ML-r2SCAN+rVV10 gives a (101)-oriented AuGe2PtRb surface (Pmma, no. 51) a specific surface energy of 0.6 J/m2.